Approximate values from a learned model (not calculations).

amorphous Al-Ta-O (cation ratio Al:Ta = 82:18) by ML-r2SCAN+rVV10 (remark: a learned potential made the glass) -> density 4.50 g/cc